{"compound": "CoZrBC glass (atomic ratio Co:Zr:B:C = 60:5:22:13)", "method": "ML-r²SCAN", "remark": "a learned potential made the glass", "density [g/cm³]": 7.77}
{"compound": "Sr(PF6)2", "space_group": "P-4m2, tetragonal", "method": "ML-r²SCAN+rVV10", "predicted band gap [eV]": 7.71}
{"compound": "La4MgFe", "space_group": "F-43m, cubic", "system": "(111) facet", "method": "ML-r²SCAN+rVV10", "work function [eV]": 2.94}
{"compound": "C15H14CoN2O4", "space_group": "P-3m1, trigonal", "system": "(10-13) facet", "method": "ML-r²SCAN", "ionization energy [eV]": 4.48}
{"compound": "HfO2–crystalline Ti3Re interface", "method": "ML-r²SCAN", "remark": "a learned potential made the glass; this method failed a lab check", "effective work function [eV]": 3.67}
{"compound": "Li2AuSrO4", "space_group": "C2/c, monoclinic", "method": "ML-r²SCAN", "predicted band gap [eV]": 0.31}
{"compound": "AgCdBeAu3", "space_group": "C2/m, monoclinic", "system": "(11-8) facet", "method": "ML-r²SCAN+rVV10", "work function [eV]": 4.75}
{"compound": "LaAlO3/LaAl0.75Y0.25O3 on KTaO3(001)", "method": "an ML model of a dielectric-dependent hybrid+SOC", "remark": "this method failed a lab check", "hole barrier from the first layer into the second [eV]": 0.08}
{"compound": "amorphous As58Al30Sr12 oxynitride with 9% N", "method": "an ML model of a learned potential", "density [g/cm³]": 3.68}
{"compound": "LiPN2", "space_group": "I-42d, tetragonal", "method": "ML-HSE", "electronic permittivity": 3.92}
{"compound": "cubic SrMnO3(111) contacted by cubic ThN(100)", "method": "ML-r²SCAN+rVV10 with HSE06 band edges", "remark": "this method failed a lab check", "electron barrier [eV]": 0.22}
{"compound": "GeSiSbTe glass (atomic ratio Ge:Si:Sb:Te = 25:9:18:48)", "method": "ML-HSE", "remark": "a learned potential made the glass", "predicted gap without tail states [eV]": 1.30}
{"compound": "Ag2Ga3", "space_group": "P-3m1, trigonal", "system": "point defect v_Ga^{0}, gallium chemical potential at its upper limit", "method": "ML-r²SCAN", "formation energy [eV]": 0.07}
{"compound": "K4NaAl10P3", "space_group": "Ibam, orthorhombic", "method": "ML-r²SCAN", "bulk modulus [GPa]": 29.7}
{"compound": "Ca3GaAl3", "space_group": "C2/m", "system": "neutral Al vacancy, Al-rich", "method": "ML-r²SCAN", "formation energy [eV]": 1.23}
{"compound": "NbNi3", "space_group": "P21/m, monoclinic", "system": "(210) facet", "method": "ML-BEEF-vdW, on RPBE's structures", "adsorption energy of N by BEEF-vdW [eV]": -0.77}
{"compound": "Ga5O7", "space_group": "Pc", "method": "ML-r²SCAN+U", "shear modulus [GPa]": 63}
{"compound": "β-Al1.25Ga0.75O3/β-Al1.5In0.25Ga0.25O3, (001) orientation, at the in-plane lattice constant of β-Al0.75Ga1.25O3", "method": "an ML model of a dielectric-dependent hybrid+SOC", "remark": "this method failed a lab check", "hole barrier from the first layer into the second [eV]": 0.04}
{"compound": "Au", "space_group": "Fm-3m", "system": "dilute Ba solute", "method": "ML-r²SCAN", "heat of solution from its element [eV]": -0.27}
{"compound": "NaMgIrH6", "space_group": "P4/nmm, tetragonal", "system": "Na hopping between interstitial positions, ion charge: 1, path: the easiest", "method": "ML-r²SCAN+rVV10 on a learned potential's paths", "migration barrier [eV]": 0.49}
{"compound": "Gd17Al6VO36", "space_group": "P1, triclinic", "system": "(1-10) facet", "method": "ML-r²SCAN", "surface energy [J/m2]": 1.26}
{"compound": "bilayer YI3", "method": "ML-r²SCAN+rVV10", "remark": "this method failed a lab check", "work of separation [J/m²]": 0.171}
{"compound": "Nd7Pt3", "space_group": "P63mc", "system": "(10-10) surface", "method": "an ML model of the study of adsorption in HSE06+D4 (starting from r²SCAN's structures)", "adsorption energy of NH3 by HSE06+D4 [eV]": -1.03}
{"compound": "amorphous Co58C42", "method": "ML-r²SCAN", "remark": "a learned potential made the glass", "formation energy [eV/atom]": 0.37}
{"compound": "ZrTi2O5", "space_group": "C2/m, monoclinic", "system": "at T = 300 K", "method": "ML-r²SCAN+U", "isotopically pure lattice thermal conductivity [W/(m K)]": 7.3}
{"compound": "film of monoclinic SrAl4O7(001) on cubic ZnS(100)", "method": "ML-r²SCAN+rVV10 with HSE06 band edges", "valence offset (film less substrate) [eV]": -1.37}
{"compound": "bilayer TaFeS4", "method": "ML-r²SCAN+rVV10", "remark": "this method failed a lab check", "work of separation [J/m²]": 0.339}
{"compound": "titanium containing dissolved bismuth at 900 kelvin", "method": "ML-r²SCAN", "free energy of segregation to grain boundaries [eV]": -0.37}
{"compound": "YIr3", "space_group": "R-3m", "system": "(11-23) surface", "method": "ML-r²SCAN", "surface energy [J/m2]": 2.19}
{"compound": "Sn18.2Hf10.3Ga5.8O65.7 glass", "method": "ML-r²SCAN+rVV10", "remark": "a learned potential made the glass", "formation energy [eV/atom]": -2.37}
{"compound": "AlBC", "space_group": "P-6m2", "method": "ML-r²SCAN", "formation energy [eV/atom]": 0.07}
{"compound": "Rh2IrPd", "space_group": "P4/mmm, tetragonal", "method": "ML-r²SCAN", "shear modulus [GPa]": 140}